{"formula": "Ti₅Al₂C₃(0001) (R3̄m)/GaN(110) (F4̄3m) stack", "xc": "ML-r2SCAN+rVV10", "remark": "this method failed a lab check", "work of separation [J m⁻²]": 3.90}
{"formula": "AlSb(110) (F4̄3m)/Mg₃P₂O₈(011) (P2₁/c) stack, coincidence cell 2", "xc": "ML-r2SCAN+rVV10", "remark": "this method failed a lab check", "work of separation [J m⁻²]": 0.47}
{"formula": "CuBSe₂(101) (I4̄2d)/MgAl₂O₄(100) (Fd3̄m) stack, coincidence cell 2", "xc": "ML-r2SCAN+rVV10", "remark": "this method failed a lab check", "work of separation [J m⁻²]": 1.36}
{"formula": "Pnnm CaCl2(010) on Fm-3m TiC(100)", "xc": "ML-r2SCAN+rVV10", "remark": "this method failed a lab check", "work of separation [J m⁻²]": 0.44}
{"formula": "AlGaN₂(010) (Pmc2₁) [wurtzite (10-10)]/ZnSe(110) (F4̄3m) stack", "xc": "ML-r2SCAN+rVV10", "remark": "this method failed a lab check", "work of separation [J m⁻²]": 0.97}
{"formula": "HfH₂(112) (I4/mmm)/MgAg(100) (Pm3̄m) stack", "xc": "ML-r2SCAN+rVV10", "remark": "this method failed a lab check", "work of separation [J m⁻²]": 2.08}
{"formula": "C(0001) (P6₃/mmc)/CaMg₂Bi₂(0001) (P3̄m1) stack, coincidence cell 2", "xc": "ML-r2SCAN+rVV10", "remark": "this method failed a lab check", "work of separation [J m⁻²]": 0.30}
{"formula": "P-4m2 InGaSb2(100) [zincblende (110)] on Pnma NiSi(111), fit 3", "xc": "ML-r2SCAN+rVV10", "remark": "this method failed a lab check", "work of separation [J m⁻²]": 1.74}
{"formula": "P63/mmc MoS2(0001) on P-4m2 HgCdTe2(001) [zincblende (100)]", "xc": "ML-r2SCAN+rVV10", "remark": "this method failed a lab check", "work of separation [J m⁻²]": 0.25}
{"formula": "HfRu(100) (Pm3̄m)/Al₄CO₄(110) (Cmc2₁) stack", "xc": "ML-r2SCAN+rVV10", "remark": "this method failed a lab check", "work of separation [J m⁻²]": 2.07}
{"formula": "K₂S(111) (Fm3̄m)/ScTaO₄(010) (P2/c) stack", "xc": "ML-r2SCAN+rVV10", "remark": "this method failed a lab check", "work of separation [J m⁻²]": 0.44}
{"formula": "Pnnm OsP2(101) on Fm-3m NbN(100)", "xc": "ML-r2SCAN+rVV10", "remark": "this method failed a lab check", "work of separation [J m⁻²]": 2.69}
{"formula": "Pnma SnSe(100) on Fm-3m BaF2(111), fit 2", "xc": "ML-r2SCAN+rVV10", "remark": "this method failed a lab check", "work of separation [J m⁻²]": 0.31}
{"formula": "CaBr₂(100) (Pnnm)/Y₂O₃(110) (Ia3̄) stack", "xc": "ML-r2SCAN+rVV10", "remark": "this method failed a lab check", "work of separation [J m⁻²]": 0.62}
{"formula": "YP(100) (Fm3̄m)/BaSe(100) (Fm3̄m) stack", "xc": "ML-r2SCAN+rVV10", "remark": "this method failed a lab check", "work of separation [J m⁻²]": 0.63}
{"formula": "Ag₂F(011̄1) (P3̄m1)/ThSe(100) (Fm3̄m) stack", "xc": "ML-r2SCAN+rVV10", "remark": "this method failed a lab check", "work of separation [J m⁻²]": 2.32}
{"formula": "TaC(100) (Fm3̄m)/ZrSiO₄(110) (I4₁/amd) stack", "xc": "ML-r2SCAN+rVV10", "remark": "this method failed a lab check", "work of separation [J m⁻²]": 1.03}
{"formula": "KCl(100) (Fm3̄m)/SrIn₂P₂(101̄0) (P6₃/mmc) stack", "xc": "ML-r2SCAN+rVV10", "remark": "this method failed a lab check", "work of separation [J m⁻²]": 0.27}
{"formula": "Sb₂Te₃(0001) (R3̄m)/KO(111) (Cmce) stack", "xc": "ML-r2SCAN+rVV10", "remark": "this method failed a lab check", "work of separation [J m⁻²]": 0.29}
{"formula": "VB₂(101̄2) (P6/mmm)/Pt(111) (Fm3̄m) stack", "xc": "ML-r2SCAN+rVV10", "remark": "this method failed a lab check", "work of separation [J m⁻²]": 4.71}
{"formula": "Ta(111) (Im3̄m)/SrV₂O₆(001) (Pnma) stack", "xc": "ML-r2SCAN+rVV10", "remark": "this method failed a lab check", "work of separation [J m⁻²]": 2.74}
{"formula": "Na(100) (Im3̄m)/ZnSe(110) (F4̄3m) stack", "xc": "ML-r2SCAN+rVV10", "remark": "this method failed a lab check", "work of separation [J m⁻²]": 0.71}
{"formula": "NaCl(100) (Fm3̄m)/Zr₂N₂S(0001) (P6₃/mmc) stack", "xc": "ML-r2SCAN+rVV10", "remark": "this method failed a lab check", "work of separation [J m⁻²]": 0.43}
{"formula": "Ia-3d Y3Al5O12(110) on P21/m ZrSe3(001)", "xc": "ML-r2SCAN+rVV10", "remark": "this method failed a lab check", "work of separation [J m⁻²]": 0.46}